Approximate values from a learned model for possibly hypothetical materials

Sc3 Si2 [P4/mbm, No. 127], neutral silicon vacancy (V_{Si}), Si-rich by ML-r²SCAN => defect formation energy 2.89 eV
cubic Li2Se(110) on an orthorhombic MgGeN2(010) substrate by ML-r²SCAN+rVV10 (remark: this method failed a lab check) => work of separation 0.93 J/m²